Approximate values from a learned model.

Q: What does ML-r2SCAN+rVV10 give for trigonal Ca₃PaHgPb₄Br₁₈ (P3̄1c)?
A: The mh* is 32.4 m0.